Neural-network predictions for known or invented materials:

1. rhombohedral BiAg₃Se₃ [R3̄]: ML-DFT-r2SCAN low-frequency dielectric constant 42.4
2. tetragonal Na₂O [I4₁/amd]: ML-DFT-r2SCAN low-frequency dielectric constant 6.6
3. monoclinic Na₃LuI₆ [C2]: ML-PBE0 low-frequency dielectric constant 6.8
4. monoclinic KLi₂V₃H₆O₁₂ [C2/c]: ML-DFT-r2SCAN low-frequency dielectric constant 6.9
5. orthorhombic CaMnCl₄ [Cmm2]: ML-r²SCAN+U+rVV10 and HSE06 low-frequency dielectric constant 7.0
6. Ba2HgAs2 [Cmc21]: ML-r²SCAN and r²SCAN+rVV10 low-frequency dielectric constant 20.6
7. tetragonal AgCuCdSnS₄ [I4̄]: ML-DFT-r2SCAN low-frequency dielectric constant 11.5
8. tetragonal ScNiTaO₆ [P4₂nm]: ML-DFT-r2SCAN low-frequency dielectric constant 31.4
9. triclinic Rb₆Na₄Sn₁₀Ge₁₀O₃₅ [P1̄]: ML-DFT-r2SCAN low-frequency dielectric constant 10.4
10. orthorhombic Ca₃B₂N₄ [Pnnm]: ML-DFT-r2SCAN low-frequency dielectric constant 12.1
11. triclinic Se₂S [P1]: ML-r²SCAN and r²SCAN+rVV10 low-frequency dielectric constant 6.8
12. tetragonal Cu₂Cd(BO₃)₂ [I4̄2m]: ML-r²SCAN+U and HSE06 low-frequency dielectric constant 7.5
13. monoclinic Cd₂Si₂AsP₃ [C2]: ML-r²SCAN and PBEsol+U low-frequency dielectric constant 13.0
14. hexagonal Sr₄OI₆ [P6₃mc]: ML-r²SCAN and r²SCAN+rVV10 low-frequency dielectric constant 8.5
15. monoclinic Zn₂ZrO₄ [C2/m]: ML-DFT-r2SCAN low-frequency dielectric constant 17.8
16. orthorhombic C₂₆H₁₀N₄S₄ [P2₁2₁2]: ML-HSEsol low-frequency dielectric constant 4.28
17. triclinic SrSi₇P₁₀ [P1]: ML-r²SCAN and r²SCAN+rVV10 low-frequency dielectric constant 16.9
18. trigonal InAl₂F₉ [P3̄m1]: ML-DFT-r2SCAN low-frequency dielectric constant 4.96
19. BaMnOSe [P21/m]: ML-r²SCAN and HSE06 low-frequency dielectric constant 10.0
20. rhombohedral K₃Ce₃ThSe₈ [R3̄m]: ML-DFT-r2SCAN low-frequency dielectric constant 11.7
21. orthorhombic FrK₂Ga₉ [P2₁2₁2₁]: ML-HSEsol low-frequency dielectric constant 26.3
22. triclinic Li₁₂W₃Se₄N₆O₂ [P1̄]: ML-DFT-r2SCAN low-frequency dielectric constant 7.8
23. Ba2ThZrO6 [P21/c]: ML-DFT-r2SCAN low-frequency dielectric constant 36.1
24. triclinic Zn₂TeGeP₄ [P1̄]: ML-DFT-r2SCAN low-frequency dielectric constant 13.7